| Formula | Theory | Remark | Result |
|---|---|---|---|
| Zr₃Au/InP(001) Schottky junction | ML-r2SCAN with HSE06 band edges | this method failed a lab check | electron barrier 0.25 eV |
| Al₀.₅₆₂₅In₀.₄₃₇₅As/In₀.₈₇₅Al₀.₁₂₅As₀.₅₆₂₅P₀.₄₃₇₅ interface, (001) orientation, at the in-plane lattice constant of In₀.₉₃₇₅Ga₀.₀₆₂₅P | ML-HSE06 + spin-orbit coupling | this method failed a lab check | hole barrier from the first layer into the second -0.12 eV |
| amorphous (SrO)₀.₈₇₆(Y₂O₃)₀.₁₂₄ | ML-r2SCAN with HSE06's shift | a learned potential made the glass; this method failed a lab check | estimated Tauc gap 3.99 eV |
| interface between K(110) and BaO-terminated cubic perovskite-type BaTiO₃(001) | ML-r2SCAN+rVV10 with HSE06 band edges | - | electron barrier 0.34 eV |